Estimates, from a fitted model

Columns: ML-estimated formation energy [eV/atom]; ML-estimated Debye temperature Θ_D [K]
YTlF4 | -3.5 253
Eu1 Ge1 O3 | -2.6 426
chlorine pentafluoride | -0.71 184
Na2 O4 P2 | -2.2 392
gallane | 0.17 257
B3 Ba1 H14 K3 | -0.42 296
CsBi3Br10Cl2 | -0.9 115
Fe0.57Cr1.43O3 | -2.2 616
O3 Si1 Sn1 | -2.4 361
Sb1 Sn3 | -0.07 177
Bi2Se2.58S0.42 | -0.30 181
LuPt2O4 | -1.8 325
Cl6 Li2 Sn1 | -1.6 219
Ga1 O3 Tm1 | -3.1 486
Fe2 I1 | -0.11 191
Na3 O6 Sb1 Zn2 | -1.9 477